KNi$_{3}$In$_{4}$(0001) surface (space group R$\bar{3}$m) by ML-r²SCAN+rVV10 → E$_{surf}$ 0.28 J/m2
Mg$_{3}$Au$_{2}$Bi (space group P4/mmm) by ML-r²SCAN → shear modulus 13.7 GPa
NaIn$_{8}$ (space group I4/mmm) by ML-r²SCAN → shear modulus 6.1 GPa
LiCaHgAlSe$_{4}$(001) surface (space group Pc) by ML-r²SCAN → IP 6.11 eV
Zn$_{x}$Cd$_{1-x}$Se (x = 0.4375)–GaAs$_{1-x}$P$_{x}$ (x = 0.1875) heterointerface, pseudomorphic on InP(001) by ML-HSE06+SOC (remark: this method failed a lab check) → ΔE$_{c}$ (GaAs$_{0.8125}$P$_{0.1875}$ relative to Zn$_{0.4375}$Cd$_{0.5625}$Se) 0.13 eV
Pd7Bi2 (space group P42/mnm) by ML-r²SCAN → K$_{0}$ 144 GPa
1L-SnS/RuO$_{2}$(110) by ML-r²SCAN+rVV10 → unrelaxed interfacial cleavage energy 1.90 J/m2
Cu$_{3}$TeS$_{2}$ (space group Imm2) by ML-r²SCAN → K$_{0}$ 78 GPa